- C9H12Cl2NO4P (P-1): ML-r²SCAN+rVV10 bulk modulus 13.1 GPa
- MgS/GaAs0.6875P0.3125 on GaAs(110): ML-HSE06+SOC (remark: this method failed a lab check) ΔE_c (second layer relative to the first layer) -0.45 eV
- BiAgFr2 (Cmcm): ML-r²SCAN+rVV10 effective mass (holes) 1.77 m_0
- AuRe4C2 (Cmcm), neutral V_{Re} defect, Re-rich: ML-r²SCAN defect formation enthalpy ΔH_f 1.72 eV
- AgP3Au2S6O3 (R-3m): ML-r²SCAN bulk modulus 18.9 GPa
- amorphous Si53Y47 oxynitride with 11% N: ML-r²SCAN (remark: a learned potential made the glass) predicted band gap including tail states 3.99 eV
- Pb8Ti8O23 (Pm), Tl on Pb's site: ML-HSE06 (remark: further charges may be stable) (+1/0) thermodynamic transition level above the valence band edge 0.24 eV
- Pd3B/InAlP2 (001) interface: ML-r²SCAN specific interface energy γ_i 0.30 J/m2